Surrogate-model predictions

According to ML-estimated r²SCAN+rVV10, PaIr3(100) covered by monoclinic MoO2(010) has a work of separation of 2.41 J/m².

At the ML-estimated r²SCAN+rVV10 level, tetragonal PbTiO3(100) covered by YSe(100) (remark: this method failed a lab check: work of separation) shows a work of separation of 2.53 J/m².

According to ML-estimated r²SCAN+rVV10, Pt(111) on Li-ended LiAlO2(101) (γ-LiAlO2 structure) (remark: this method failed a lab check: a work of adhesion's change between two substrates) has a work of separation of 0.82 J/m².

According to ML-estimated r²SCAN+rVV10, P63/mmc Tb(10-10) on P-6m2 WN(10-12) has a work of separation of 4.29 J/m².

At the ML-estimated r²SCAN+rVV10 level, ZnSnF6(01-12) covered by Nb5Si3(101) (remark: this method failed a lab check: work of separation) shows a work of separation of 2.26 J/m².

According to ML-estimated r²SCAN+rVV10, Pm-3m PrMg(100) on Pm-3m SrMg(100) has a work of separation of 1.33 J/m².

According to ML-estimated r²SCAN+rVV10, MnPd(001) covered by TbAs(100) has a work of separation of 3.19 J/m².

According to ML-estimated r²SCAN+rVV10, Li(111) covered by ZrH2(101) has a work of separation of 1.37 J/m².

At the ML-estimated r²SCAN+rVV10 level, Co2Si(100) covered by Ta5B6(010) shows a work of separation of 5.85 J/m².

According to ML-estimated r²SCAN+rVV10, CaCN2(01-12) covered by Ge(100) has a work of separation of 0.63 J/m².

According to ML-estimated r²SCAN+rVV10, AlAs(110) covered by InS(010) has a work of separation of 1.33 J/m².

According to ML-estimated r²SCAN+rVV10, Nb5B6(010) covered by NdS(100) has a work of separation of 2.25 J/m².

At the ML-estimated r²SCAN+rVV10 level, Tb(10-10) covered by TiH2(101) shows a work of separation of 2.26 J/m².

According to ML-estimated r²SCAN+rVV10, PbTe(100) covered by TaS3(10-2) (remark: this method failed a lab check: work of separation) has a work of separation of 0.23 J/m².

According to ML-estimated r²SCAN+rVV10, MgGeP2(110) covered by AgAlSe2(110) has a work of separation of 1.33 J/m².

According to ML-estimated r²SCAN+rVV10, PbTe(100) covered by SrNb4O6(001) (remark: this method failed a lab check: work of separation) has a work of separation of 0.77 J/m².

According to ML-estimated r²SCAN+rVV10, Hf(10-11) covered by TaC(100) has a work of separation of 3.69 J/m².

At the ML-estimated r²SCAN+rVV10 level, Rb2PtCl6(111) covered by Ge(111) shows a work of separation of 0.55 J/m².

According to ML-estimated r²SCAN+rVV10, P63/mmc Mg(0001) on R-3c Ga2O3(01-12) (remark: this method failed a lab check: work of separation) has a work of separation of 1.76 J/m².

According to ML-estimated r²SCAN+rVV10, monoclinic HfZrO4(001) [ferroelectric hafnia (100)] covered by HfN(100) (remark: this method failed a lab check: work of separation) has a work of separation of 2.13 J/m².

According to ML-estimated r²SCAN+rVV10, P4/mmm TiAlN2(110) [rock salt (100)] on I4/mmm Ca4Bi2O(001) (remark: this method failed a lab check: work of separation) has a work of separation of 0.65 J/m².

According to ML-estimated r²SCAN+rVV10, tetragonal MoO2(100) covered by NiS(10-11) has a work of separation of 1.45 J/m².

At the ML-estimated r²SCAN+rVV10 level, Ga2AsP(001) [zincblende (100)] covered by Si3Ge(110) [diamond structure (100)] shows a work of separation of 2.47 J/m².

According to ML-estimated r²SCAN+rVV10, I4/mmm ZrAl3(101) on Immm Sr2PdO3(001) (remark: this method failed a lab check: work of separation) has a work of separation of 1.58 J/m².